Estimates for ideal, clean interfaces

We ran surrogate r2SCAN+rVV10 on the Ti₃AlC(110)/ZnRh₂O₄(100) interface (remark: this method failed a lab check: work of separation) and found that its work of separation (WoS) is 6.4 J/m^2. When the Na(100)/Nb₄N₅(001) interface is calculated with surrogate r2SCAN+rVV10, the work of separation (WoS) is 0.9 J/m^2. We ran surrogate r2SCAN+rVV10 on the Ni₂Ge(001)/Ti₅Te₄(100) interface and found that its work of separation (WoS) is 1.5 J/m^2. When the Si(111)/CaWO₄(101) interface is calculated with surrogate r2SCAN+rVV10, the work of separation (WoS) is 1 J/m^2.